Properties predicted by machine learning for real and hypothetical materials (not calculations)

ML-r2SCAN meta-GGA gives TiCu$_{2}$Ga$_{2}$ (space group R-3m) an interband ε2 (1.25 eV) of 23.8.
ML-r2SCAN meta-GGA gives Y$_{11}$Sb$_{9}$SeS$_{2}$ (space group Pmma) an interband ε2 (1.25 eV) of 8.8.
ML-r2SCAN meta-GGA gives Ag$_{4}$Pd (space group I4/m) an interband ε2 (1.25 eV) of 5.46.
ML-r2SCAN meta-GGA predicts that Sn$_{3}$AuP (space group I4/mmm) has an interband ε2 (1.25 eV) of 37.9.